Formula	Space group	System	Theory	Remark	Result
Al$_5$P$_3$Te$_3$	P6$_3$	-	ML-r2SCAN	without LO-TO splitting	highest optical phonon frequency at Γ 456 cm-1
BiSbTe3	P2/m	interstitial H	an ML model of the study of a defect (r2SCAN+rVV10, against HSE06's band edges)	further charges may be stable	defect formation energy E$_f$ (E$_F$ at midgap, most favorable chemical potentials) 1.64 eV
RbNbO$_3$ (rubidium niobate)	Cc	-	ML-r2SCAN and HSE06	-	high-frequency relative permittivity 4.06
AlN	P63mc	Co on Al's site	ML-r2SCAN with HSE06 band edges	further charges may be stable	(0/-1) acceptor level above the valence band 2.54 eV
NaNb$_2$TlGe$_3$O$_{12}$	P-1	-	ML-r2SCAN	-	m$_h$* 5.4 m0
Zn$_2$YbO$_2$N	Cmc2$_1$	C$_{N}$ center	ML-HSE06	further charges may be stable	(0/-1) acceptor level above the valence band 1.63 eV
TiV$_{12}$CrGe$_3$As$_2$	Pnma	-	ML-HSE06	-	predicted electronic band gap 0.00 eV
Na2MgSi5O12	P2/c	Ho on Na's site, in the growth that favours it most	ML-r2SCAN with HSE06 band edges	further charges may be stable	formation energy ΔE$_f$ with the Fermi level at the center of the bandgap 0.58 eV
Li9ZnFe10Se12S8	I-4	-	ML-r2SCAN+rVV10	-	predicted electronic band gap 0.37 eV
single-layer SnS contacted by TiC (100)	-	-	ML-r2SCAN+rVV10 with HSE06 band edges	this method failed a lab check	n-type Schottky barrier 1.35 eV
Sr4AuAsS2	I4/mmm	-	ML-r2SCAN+rVV10	-	predicted electronic band gap 1.37 eV
CaF$_2$ (110) [Fm-3m]/LaSeF (0001) [P6$_3$/mmc] interface	-	-	ML-r2SCAN+rVV10 with HSE06 band edges	-	valence-band offset (film minus the substrate) -4.56 eV
amorphous Bi74Mg16In10 oxynitride with 20% N	-	-	ML-r2SCAN+rVV10	a learned potential made the glass	density ρ 7.55 g cm⁻³
CsPaGeO$_5$	C2/c	-	ML-r2SCAN	-	E$_{form}$ -2.80 eV atom⁻¹
TiFe on BAs(001)	-	-	ML-r2SCAN with HSE06 band edges	this method failed a lab check	n-type Schottky barrier 1.04 eV
SbNAl2	I-42d	-	ML-r2SCAN, quasi-harmonic to first order	-	mean linear thermal expansion coefficient at 300 K from r2SCAN 5.2 ×10⁻⁶ K⁻¹
NaGeICl$_2$	Cm	-	ML-r2SCAN+rVV10	-	electron effective mass m* 0.33 m0
junction between Ga$_{0.75}$In$_{0.25}$Sb and Al$_{0.9375}$In$_{0.0625}$Sb, coherently strained to (110)-oriented GaSb	-	-	ML-HSE06 + SOC	this method failed a lab check	valence-band offset (first layer minus the second layer) 0.46 eV
BaSr2Au	R-3m	-	ML-PBEsol	-	predicted electronic band gap 0.00 eV
ordered Al$_{0.5}$In$_{3.5}$NiRu$_7$	I-43m	-	ML-r2SCAN	-	predicted electronic band gap 0.00 eV
actinium titanium oxide Ac$_2$TiO$_5$	Pnma	(210)-oriented surface	ML-r2SCAN	-	surface energy σ 0.77 J/m2
bcc tantalum	-	dilute Fe solute	ML-r2SCAN	-	solution enthalpy referenced to the pure solute element 0.37 eV
Sr3GaN3	P63/m	La on Sr's site	ML-r2SCAN with HSE06 band edges	further charges may be stable	(+1/0) donor level above the valence band 1.39 eV
CoAl (110) on a VB (111) substrate	-	-	ML-r2SCAN+rVV10	this method failed a lab check	interfacial cleavage energy 4.37 J/m2
K$_3$Rb$_4$Ti$_3$Tl$_2$Cl$_{18}$	Immm	-	ML-r2SCAN+U and HSE06	-	high-frequency relative permittivity 3.06
junction between KNb$_{0.75}$Ta$_{0.25}$O$_3$ and BiInO$_3$, coherently strained to (001)-oriented SrTiO$_3$	-	-	an ML model of a dielectric-dependent hybrid + SOC	this method failed a lab check	valence-band offset (first layer minus the second layer) -0.89 eV
Ti$_3$Ga/Si (110) stack, with Ti segregated at the interface	-	-	ML-r2SCAN	-	interfacial energy -0.21 J/m2
Co$_2$Si/AlN (0001) stack	-	-	ML-r2SCAN	-	interfacial energy 2.56 J/m2
amorphous Ge55Sb10Te35	-	-	ML-r2SCAN with HSE06's shift	a learned potential made the glass; this method failed a lab check	predicted Tauc band gap 0.32 eV
Cs$_2$Al$_2$Sb$_2$O$_7$(0001) surface	P-3m1	-	ML-r2SCAN	-	surface energy σ 0.26 J/m2
PdGa6Al	Cccm	-	ML-r2SCAN	-	modulus of elasticity in shear 21.9 GPa
Ca3Mg3Cd2O8	C2/m	-	ML-r2SCAN	-	m$_h$* 1.93 m0